| crystal | theory | interface dipole potential step ΔV [eV] |
|---|---|---|
| SrTe(100) (Fm3̄m) deposited on CaSnO₃(010) (Pnma), fit 2 | ML-r2SCAN+rVV10 | -0.05 |
| PrAlO₃(0001) (R3̄c) deposited on LaLuO₃(100) (Pnma) | ML-r2SCAN+rVV10 | 0.35 |
| TaN(100) (Fm3̄m) deposited on AgAlO₂(101̄0) (P6₃/mmc) | ML-r2SCAN+rVV10 | -1.10 |
| ZrSi₂(010) (Cmcm) deposited on RaF₂(110) (Fm3̄m) | ML-r2SCAN+rVV10 | 2.54 |
| Fm-3m NaBr(100) on P-1 Ca2V2O7(001) | ML-r2SCAN+rVV10 | 0.03 |
| Pd₄Se(100) (P4̄2₁c) deposited on RbHgF₃(110) (Pm3̄m) | ML-r2SCAN+rVV10 | -0.72 |
| KTaO₃(110) (Pm3̄m) deposited on BN(110) (F4̄3m) | ML-r2SCAN+rVV10 | -2.09 |
| Nb₃B₄(001) (Immm) deposited on HfSiO₄(101) (I4₁/amd) | ML-r2SCAN+rVV10 | 1.57 |
| ScS(100) (Fm3̄m) deposited on Zn₃Mo₂O₉(001) (P2₁/m) | ML-r2SCAN+rVV10 | -1.17 |
| Fm-3m TiN(100) on 4H SiC(0001)A | ML-r2SCAN+rVV10 | -1.44 |
| Cm AlGa3N4(010) [wurtzite (11-20)] on Cmc21 Mg2PN3(100) | ML-r2SCAN+rVV10 | 2.26 |
| HfS₃(001) (P2₁/m) deposited on K₂O(110) (Fm3̄m) | ML-r2SCAN+rVV10 | 2.24 |
| BAs(110) (F4̄3m) deposited on Si₃N₄(101̄0) (P31c) | ML-r2SCAN+rVV10 | 0.15 |
| Y₂C(0001) (R3̄m) deposited on GaF₃(011̄2) (R3̄c), fit 2 | ML-r2SCAN+rVV10 | -2.28 |
| Pnma LaYO3(100) on I41/amd ZrSiO4(100) | ML-r2SCAN+rVV10 | -1.56 |
| R-3m MgCN2(11-20) on I4/mmm Li2CN2(101) | ML-r2SCAN+rVV10 | 0.50 |
| Al₂TiO₅(011) (Cmcm) deposited on Si₃N₄(101̄0) (P6₃/m) | ML-r2SCAN+rVV10 | -1.67 |
| P63mc CdSe(0001)A on R-3m NaErS2(10-14) | ML-r2SCAN+rVV10 | 0.70 |
| Ba₃W₂O₉(112̄0) (R3̄c) deposited on Si₃Ge(110) (P4̄m2) [diamond structure (100)] | ML-r2SCAN+rVV10 | -2.88 |
| P4/nmm BaHfN2(001) on P-4m2 InGaAs2(001) [zincblende (100)] | ML-r2SCAN+rVV10 | -2.91 |
| KErS₂(0001) (R3̄m) deposited on Mg₂PN₃(100) (Cmc2₁) | ML-r2SCAN+rVV10 | -1.32 |
| W(100) (Im3̄m) deposited on ScAlN₂(010) (Pmc2₁) [wurtzite (10-10)] | ML-r2SCAN+rVV10 | 2.48 |
| BeO(101̄0) (P6₃mc) deposited on Cu₂CdSnTe₄(001) (I4̄2m) | ML-r2SCAN+rVV10 | -0.27 |
| I4/mmm WSi2(101) on Fm-3m Mg2Si(111) | ML-r2SCAN+rVV10 | 2.17 |
| Pm(0001) (P6₃/mmc) deposited on Ba₂HfS₄(110) (I4/mmm) | ML-r2SCAN+rVV10 | -0.42 |
| RbTbS₂(101̄4) (R3̄m) deposited on Si(100) (Fd3̄m) | ML-r2SCAN+rVV10 | -2.05 |
| P21/m ZrTe3(10-1) on Fd-3m MgAl2O4(110) | ML-r2SCAN+rVV10 | 0.42 |
| BaO₂(110) (I4/mmm) deposited on WSe₂(0001) (P6₃/mmc) | ML-r2SCAN+rVV10 | -0.68 |
| ZrRh₃(100) (Pm3̄m) deposited on AgAlSe₂(101) (I4̄2d) | ML-r2SCAN+rVV10 | -0.12 |
| ScNbO₄(010) (P2/c) deposited on Ag₂ZnSnS₄(001) (I4̄2m) | ML-r2SCAN+rVV10 | -0.06 |
| P42/nmc ZrO2(001) on P63/mmc MoS2(0001) | ML-r2SCAN+rVV10 | 0.08 |
| Fm-3m KF(100) on Pa-3 RuS2(100) | ML-r2SCAN+rVV10 | -0.56 |